These calculated values have been blurred a little, so none is exact.

For the upper bound on the migration barrier (in all three dimensions) of Ge migration by the interstitial mechanism in HfSiO4 (I41/amd, zircon-type, charge 0) (remark: The lowest form's or the saddle's largest moves, in the smaller cell and then in HSE06, add up to over 0.8 Å, so HSE06's value is less sure), approximate DFT (r2SCAN) yields 1.42 eV.
Property: upper bound on the migration barrier (within the (1 0 0) plane); system: vacancy-mediated La diffusion on the Hf sublattice in monoclinic hafnium(IV) oxide (-5 charge state); approximate DFT (r2SCAN) value: 3.77 eV.
Q: What is the approximate DFT (r2SCAN) upper bound on the migration barrier (in all three dimensions) for Cᵢ diffusion in rutile titanium(IV) oxide (+4 charge state)? A: 2.41 eV.
For Niᵢ diffusion in zircon-type hafnium(IV) silicate (+2 charge state, unpaired electrons: 2), the upper bound on the migration barrier (in all three dimensions) at the approximate DFT (r2SCAN) level of theory is 3.28 eV.
Within the approximate DFT (r2SCAN) approximation, the upper bound on the migration barrier (in all three dimensions) for vacancy-mediated Ga diffusion on the Ge sublattice in rutile germanium(IV) oxide (-5 charge state) (remark: The guest and the vacancy have formal charges of one sign, so they may repel, and be kept together only by the definition) takes the value 2.92 eV.
With the approximate DFT (r2SCAN) functional, the upper bound on the migration barrier (within the (0 1 0) plane) for Nb migration by the vacancy mechanism in HfO2 (Pca21, polar orthorhombic, on Hf's site, paired with a vacancy of Hf, charge -3) (remark: The r2SCAN search in the smaller supercell gave a path whose top lies 0.3 eV above this path's highest saddle in that same cell) works out to about 3.0 eV.
In approximate DFT (r2SCAN), the upper bound on the migration barrier (within the (2 0 -1) plane) associated with Bᵢ diffusion in β-gallium sesquioxide (+3 charge state) is 1.72 eV.
